Estimates, from a fitted model

Columns: ML-estimated band gap E_g [electron volts]; ML-estimated static dielectric constant; ML-estimated melting temperature [K]; ML-estimated bulk modulus [GPa]; ML-estimated Debye temperature Θ_D [kelvin]
SbCoO4: 1.9, 13, 1657, 204, 571
AlEu3LaP3O15: 3.4, 11, 1694, 134, 458
AgInSr4Se6: 2.2, 13, 1459, 46.4, 217
Cu0.44Al1.56Se1.9: 2.2, 10, 1318, 56, 268
InHgCu2S4 (I-42m, tetragonal): 1.0, 14, 1164, 68, 237
Na2PdC0.6N1.4: 2.0, 10, 937, 37.0, 268
SnS0.42Se0.58: 0.9, 30, 1066, 35.9, 199
Mg1.9Zn0.1Al2S2Se3: 3.4, 9, 1398, 46.4, 291
CsNa0.1W1.9O6: 3.3, 29, 1349, 84, 291
Na2S8Si2Zn3: 3.7, 8, 1118, 36.2, 294
Hg0.86Cd0.14Se: 0.56, 22, 1024, 54, 151
CaMgZnAs2: 1.5, 17, 1491, 56, 344
CaAgScS3: 2.3, 17, 1495, 67, 314
FeGa1.9Al1.1: 0.32, 40, 1108, 102, 444
H2CSiCl (Pna2_1, orthorhombic): 5.7, 4.2, 365, 10.0, 247
Li2Zr0.02C0.98N2: 4.7, 5.8, 1147, 39.6, 460